A fitted model's guesses (not simulated directly):

ML-r2SCAN+rVV10 run on P in Cmce, #64, dilute La dopant finished: enthalpy of dissolution of the solute from its elemental form = -1.03 eV
ML-r2SCAN run on Al in Fd-3m, #227, dilute Pd dopant finished: enthalpy of dissolution of the solute from its elemental form = -1.65 eV
ML-r2SCAN run on La2IrCu3 in Fdd2, #43 finished: intrinsic resistivity at 300 K = 69 micro-ohm cm
ML-r2SCAN+rVV10 run on amorphous Ir74Na26 oxide (remark: a learned potential made the glass) finished: volumetric mass density = 7.56 g/cm^3
ML-r2SCAN run on germanium-selenium-sulfur glass (12 at.% Ge, 66 at.% Se and 22 at.% S) (remark: a learned potential made the glass) finished: static dielectric constant = 6.90
ML-r2SCAN+U run on Cd(VO)2(PO4)2 in P21/c, at 300 K finished: isotope-pure lattice thermal conductivity (LTC) = 2.67 W/(m·K)
ML-r2SCAN run on Y16Ge12BO5 in P6/mmm, #191 finished: unscreened plasma frequency = 1.86 eV
ML-r2SCAN+rVV10 run on single-layer WSSe (S side down)/NiSi2(110) finished: work per unit area to rigidly separate the interface = 0.36 J/m^2
ML-r2SCAN+rVV10 run on Ti-terminated Ti5Si3(10−11) covered by Pt(001) (remark: this method failed a lab check) finished: separation work = 5.53 J/m^2
ML-r2SCAN run on Li in Ta at 600 K finished: segregation free energy at grain boundaries (ΔF_seg) = -0.89 eV
ML-r2SCAN with HSE06 band edges run on TiCoSb in F-43m, Sn on Sb's site (remark: further charges may be stable) finished: E(+/0) - E_VBM = 0.16 eV
ML-r2SCAN+rVV10 run on single-layer Bi2Se3/Ag(110) finished: work per unit area to rigidly separate the interface = 0.84 J/m^2
ML-r2SCAN+rVV10 with HSE06 band edges run on hexagonal NiSb(10-10) contact on orthorhombic Ca2Ge(001) (remark: this method failed a lab check) finished: n-type Schottky barrier height = 0.69 eV
ML-r2SCAN+U run on Ca3Ti9PO21 in P-1, #2, (1-10) facet finished: E_vac − E_VBM = 4.16 eV
ML-r2SCAN+rVV10 with HSE06 band edges run on I4/mmm Ba2SnO4(001) on R-3c AlF3(11-20) finished: band offset VBM(film) − VBM(substrate) = 6.69 eV
ML-r2SCAN run on PdAg5Al6 in Cmmm finished: unscreened plasma frequency = 6.22 eV
ML-r2SCAN run on Sr3IrZn2 in Pnma, #62, (100) facet finished: E_surf = 0.53 J/m^2
ML-r2SCAN+rVV10 run on Sn-terminated Ti2SnC(0001) covered by Au(001) (remark: this method failed a lab check) finished: separation work = 2.19 J/m^2
ML-r2SCAN with HSE06 band edges run on Li4UO5 in I4/m, #87, S_O, growth conditions giving the lowest defect formation energy (remark: further charges may be stable) finished: formation energy (EF = Eg/2) = 1.74 eV
ML-r2SCAN+rVV10 run on MAX-phase Ti2GaN(0001) grown on monoclinic Te2O5(001) (remark: this method failed a lab check) finished: ideal work of separation (W_sep) = 5.19 J/m^2
ML-r2SCAN+rVV10 run on bilayer Bi2Se3 (remark: this method failed a lab check) finished: work of adhesion (Wad) = 0.287 J/m^2
ML-r2SCAN run on Sc12Ni5Al in Immm, #71 finished: modulus of elasticity in shear = 32.7 GPa
ML-r2SCAN run on Al6TeO12 in R-3, #148 finished: direction-averaged coefficient of linear thermal expansion (CLTE) at room temperature = 5.5 ×10⁻⁶ K⁻¹
ML-r2SCAN+rVV10 run on single-layer ZrS3/Ir(111) finished: work per unit area to rigidly separate the interface = 2.01 J/m^2